Estimated by a model fitted to DFT

Q: What does ML-estimated r2SCAN+rVV10 give for Fm-3m PaN(100) on I4/mmm Ba2ZrS4(001) (remark: this method failed a lab check: work of separation)?
A: The work of separation is 1.16 J/m².

Task: estimate the ML-estimated r2SCAN+rVV10 result for Ru4Si3(001) covered by TiB2(0001).
Answer: work of separation 5.46 J/m²

Q: What does ML-estimated r2SCAN+rVV10 give for IrSi(010) covered by YbIn(110)?
A: The work of separation is 2.86 J/m².

Task: estimate the ML-estimated r2SCAN+rVV10 result for Be(0001) on LiGaO2(010) (β-NaFeO2 structure) (remark: this method failed a lab check: a work of adhesion's change between two substrates).
Answer: work of separation 1.61 J/m²

Q: What does ML-estimated r2SCAN+rVV10 give for Fm-3m CaSe(100) on Fd-3m MgAl2O4(100)?
A: The work of separation is 1.4 J/m².

Task: estimate the ML-estimated r2SCAN+rVV10 result for Nb(110)/FeB-structured TiB(101) (remark: this method has passed no lab check, and failed one on pairs that react).
Answer: work of separation 5.25 J/m²

Q: What does ML-estimated r2SCAN+rVV10 give for Ba2ZnN2(110) covered by CoAl(111) (remark: this method failed a lab check: work of separation)?
A: The work of separation is 2.46 J/m².

Task: estimate the ML-estimated r2SCAN+rVV10 result for La2Hf2O7(110) covered by YPt2(110) (remark: this method failed a lab check: work of separation).
Answer: work of separation 1.22 J/m²